Values estimated by a neural network (not first-principles results).

Formula	Symmetry	Theory	Solar absorptance of an opaque sample [%]
Ta3Mn2Ni4W3	Cmm2, orthorhombic	ML-r2SCAN	39
ZrPdAu2	C2221, orthorhombic	ML-r2SCAN	48
HfZrV	P4/mmm, tetragonal	ML-r2SCAN	42
YAgSn	P-62c, hexagonal	ML-r2SCAN	49